Estimates from a network trained on simulations for known or invented materials (not simulated directly)

ML-r2SCAN meta-GGA predicts that amorphous aluminum silicon titanium oxide (Si/(Al+Si+Ti) = 0.29, Ti/(Al+Si+Ti) = 0.19) (remark: a learned potential made the glass) has a formation energy of -3.06 eV/atom.

ML-r2SCAN meta-GGA gives the (1 1 -2) face of BaSi(TaO4)2 (C2/m, monoclinic) (from the bulk band edges) an E_vac − E_VBM of 7.56 eV.

ML-r²SCAN+rVV10 with HSE06 band edges gives Zr5Ge3(10-10)/monoclinic Al2O3(100) (remark: this method failed a lab check) a Schottky barrier Φ_n of 1.36 eV.

ML-r²SCAN+rVV10 gives KAgS (P4/nmm) a r2SCAN-BTE orientationally averaged lattice thermal conductivity at room temperature in the isotopically pure limit of 0.76 W/mK.